ML estimates for possibly hypothetical materials (not first-principles results).

At the ML-r2SCAN level, RbCuScS₃ [P3m1] shows an imaginary part of the interband dielectric function at 3 eV of 1.31.

At the ML-r2SCAN level, ordered ZnTe₀.₂S₀.₈ [I4̄m2] shows a hole Fröhlich coupling constant of 0.98.